ordered CdSe0.75S0.25 (Pmm2); ML-r2SCAN+rVV10 and r2SCAN; max. thickness-mode k²: 1.06 %
Bi3Ga4Ti9Hf3Sb (Pm-3m); ML-r2SCAN+rVV10; cohesion energy: 4.72 eV atom⁻¹